Machine-learning estimates, not calculations

crystal, method, remark, W_sep [J m-2]
Im-3m V(110) with a Cmcm BaPd(010) overlayer, ML-predicted r²SCAN+rVV10, -, 1.98
C2/m NbTe₂(20-1) with a P6/mmm ZrB₂(0001) overlayer, ML-predicted r²SCAN+rVV10, -, 2.29
P21/c MoO2(010) on Fmmm Cs2P3(001), ML-predicted r²SCAN+rVV10, this method failed a lab check: work of separation, 0.58
Pnma SrRuO₃(010) with a Pm-3n V₃Sn(100) overlayer, ML-predicted r²SCAN+rVV10, -, 4.45
Mo(110) on YAlO3(001) (orthorhombic perovskite structure), ML-predicted r²SCAN+rVV10, this method failed a lab check: a work of adhesion's change between two substrates, 1.99
R-3m CuGaO₂(01-12) with a Fm-3m CoO(100) overlayer, ML-predicted r²SCAN+rVV10, -, 1.79
P6₃/mmc Nb₂AlC(0001) with a C2/m Nb₆C₅(021) overlayer, ML-predicted r²SCAN+rVV10, -, 3.79
Cmcm FeAl₆(100) with a Fm-3m Cu(110) overlayer, ML-predicted r²SCAN+rVV10, -, 3.41
Fd-3m HfMo₂(100) with an I4₁/amd YSi₂(101) overlayer, ML-predicted r²SCAN+rVV10, -, 3.97
R-3m NaInS₂(10-11) with a Pnma IrSi(011) overlayer, ML-predicted r²SCAN+rVV10, this method failed a lab check: work of separation, 0.85
Pm-3m NiAl(110) on P63/mmc PtSn(10-10), ML-predicted r²SCAN+rVV10, -, 2.14
P6/mmm BaAg5(11-21) on C2/m Pt3Si(110), ML-predicted r²SCAN+rVV10, -, 2.4
Pnma MoGe₂(001) with a Pbcn W₂C(101) overlayer, ML-predicted r²SCAN+rVV10, -, 4.57
V(110) on AlF3(01−12) (rhombohedral trifluoride structure), ML-predicted r²SCAN+rVV10, this method failed a lab check: a work of adhesion's change between two substrates, 1
Fm-3m HfO₂(110) with an Ima2 Ca₂Al₂O₅(010) overlayer, ML-predicted r²SCAN+rVV10, -, 2.18
Pnnm RuSb₂(010) with a Pbcn FeAl₃Si₂(100) overlayer, ML-predicted r²SCAN+rVV10, this method failed a lab check: work of separation, 2.08
Sc(0001) on LaGaO3(120) (orthorhombic perovskite structure), ML-predicted r²SCAN+rVV10, this method failed a lab check: a work of adhesion's change between two substrates, 3.06
Pmmn Cu₃Al(100) with a Fm-3m Co₂FeAl(110) overlayer, ML-predicted r²SCAN+rVV10, -, 3.57
Amm2 BaTiO₃(010) with a P6₃/mmc CuS(0001) overlayer, ML-predicted r²SCAN+rVV10, this method failed a lab check: work of separation, 0.73
Fm-3m LaMg₃(111) with a P6₃/mmc Nb₂GaC(0001) overlayer, ML-predicted r²SCAN+rVV10, -, 3.09
P2/c YTaO₄(11-1) with a Fm-3m PtSn₂(110) overlayer, ML-predicted r²SCAN+rVV10, this method failed a lab check: work of separation, 0.42
Im-3m Fe(100) on F-43m LuNiSb(100), ML-predicted r²SCAN+rVV10, this method failed a lab check: work of separation, 2.66
La(001) on top of ReB₂(11−20) (rhenium diboride type), ML-predicted r²SCAN+rVV10, "this method has passed no lab check, and failed one on pairs that react", 3.5
Al(111) on top of SrMoO₄(112) (scheelite type), ML-predicted r²SCAN+rVV10, this method failed a lab check: a work of adhesion's change between two substrates, 0.7
I4₁/amd YSi₂(001) with an I4/mcm Mo₂B(211) overlayer, ML-predicted r²SCAN+rVV10, -, 3.57
I4/mmm TiAl₃(101) with a Fm-3m Pb(100) overlayer, ML-predicted r²SCAN+rVV10, -, 1.81
P-62m CaAgAs(10-10) with a R-3m PdCoO₂(0001) overlayer, ML-predicted r²SCAN+rVV10, this method failed a lab check: work of separation, 3.25
Immm Rb₂PtS₂(011) with an I4/m Ta₄N₅(100) overlayer, ML-predicted r²SCAN+rVV10, this method failed a lab check: work of separation, 0.7
P6₃/mmc AlTi₄N₃(0001) with a P6₃/mmc Pt₂Si₃(0001) overlayer, ML-predicted r²SCAN+rVV10, -, 4.5
Fm-3m Ac(111) with a R3m NiS(02-21) overlayer, ML-predicted r²SCAN+rVV10, -, 3.05
Pm-3m TlCl(100) with an I-4 Cu₂ZnSnS₄(100) overlayer, ML-predicted r²SCAN+rVV10, -, 0.24
P6₃mc ZnS(0001)A [4H polytype] with a P6₃/mmc AuSn(0001) overlayer, ML-predicted r²SCAN+rVV10, this method failed a lab check: work of separation, 1.33